Neither calculated nor measured, every value below is a machine-learned model's estimate of what the named method would find. Some random noise has been added.

As for single-layer MoSe2 with the Sc adatom sitting right next to an extra Co atom on the monolayer, the binding energy (drop in energy from two distant neutral defects to one neutral pair) with ML-estimated hybrid DFT (HSE06) comes out at 1.7 eV.
Applied to a substitutional Au dopant neighboring a C interstitial defect (Au<sub>Si</sub>–C<sub>i</sub>) in diamond cubic silicon (No. 227), ML-estimated hybrid DFT (HSE06) gives the binding energy (positive if they attract) (between neutral defects) as 1.0 eV.
The work of adhesion (energy per area to part the interface into relaxed surfaces, leaving the impurity where the energy is lower) obtained with ML-estimated DFT (r2SCAN) for an interface holding B impurities at 1.3e15 cm⁻² between Li(110) and HfC(110) (remark: not checked against measurements) is 1.9 J/m².
Entry for a pair made of Pd in an interstitial position and Zr replacing Zn in cubic ZnS: ML-estimated hybrid DFT (HSE06) complex binding energy for neutral defects (energy released on pairing) = about 1.91 eV.
In the case of a vacancy whose nearest neighbours include two P and two C in diamond-cubic Ge (Fd-3m), the total complex binding energy (summed formation energies of the neutral constituents minus that of the neutral cluster) from ML-estimated hybrid DFT (HSE06) is about 3.37 eV.
For the interface between Al(111) and B-ended TaB2(0001) containing S at a coverage of 0.11 ML (remark: not checked against measurements), the relaxed interfacial work of separation at the ML-estimated DFT (r2SCAN) level of theory is about 0.7 J/m².
For the La(111)/PdSi(011) junction incorporating Si at 0.70 monolayer coverage (remark: not checked against measurements), the relaxed separation energy per unit area expected from ML-estimated DFT (r2SCAN) is 1.7 J/m².
The segregation energy (energy change on moving the dopant from inside the semiconductor to its most stable interface site) for a substitutional Al atom at the interface that SiGe(110) forms with Ba (bcc) (remark: an idealized interface), according to ML-estimated DFT (r2SCAN), is -0.7 eV.
Checked the ML-estimated hybrid DFT (HSE06) binding energy (positive if they attract) (between neutral defects) for interstitial Au next to interstitial F in diamond cubic Si (Fd-3m) and got about 1.1 eV.
ML-estimated hybrid DFT (HSE06) puts the complex binding energy (positive means attraction) for neutral pair from neutral constituents for a defect pair of rhenium replacing silicon and tantalum replacing silicon (ReSi–TaSi) in zincblende SiGe (F4̄3m, #216, long-range-ordered alloy) at 1.83 eV.
